ML estimates for materials that may not exist (not calculations)

ML-r2SCAN+rVV10 predicts that F-43m BAs(110) on Pbcn Mo2C(010) (remark: this method failed a lab check) has a separation work of 3.19 J/m2.

ML-r2SCAN+rVV10 predicts that the LaNi2 (111)/AlF3 (01-12) interface (remark: this method failed a lab check) has a separation work of 1.00 J/m2.

ML-r2SCAN+rVV10 predicts that the Pt (111)/B4C (010) interface, coincidence cell 2 (remark: this method failed a lab check) has a separation work of 4.51 J/m2.

ML-r2SCAN+rVV10 predicts that Fd-3m TiW(100) [bcc (100)] on Fm-3m NiO(100) (remark: this method failed a lab check) has a separation work of 3.65 J/m2.

ML-r2SCAN+rVV10 predicts that the TaIr3 (100)/Mg2Ge (110) interface (remark: this method failed a lab check) has a separation work of 3.54 J/m2.

ML-r2SCAN+rVV10 predicts that the Te2O5 (001)/CsPbCl3 (100) interface (remark: this method failed a lab check) has a separation work of 0.47 J/m2.

ML-r2SCAN+rVV10 predicts that the W2C (010)/InGaSb2 (001) [zincblende (100)] interface (remark: this method failed a lab check) has a separation work of 2.55 J/m2.

ML-r2SCAN+rVV10 gives the ZnGa2O4 (100)/La2SiO5 (100) interface (remark: this method failed a lab check) a separation work of 1.71 J/m2.

ML-r2SCAN+rVV10 gives the Ta2Ni (110)/AlAs (110) interface (remark: this method failed a lab check) a separation work of 3.09 J/m2.

ML-r2SCAN+rVV10 gives the Mo2N (001)/AlNbO4 (110) interface (remark: this method failed a lab check) a separation work of 1.69 J/m2.

ML-r2SCAN+rVV10 predicts that the AlInN2 (110) [wurtzite (10-10)]/ScNbO4 (11-1) interface (remark: this method failed a lab check) has a separation work of 1.94 J/m2.

ML-r2SCAN+rVV10 predicts that the NaI (110)/SiC (110) (F-43m) interface (remark: this method failed a lab check) has a separation work of 0.65 J/m2.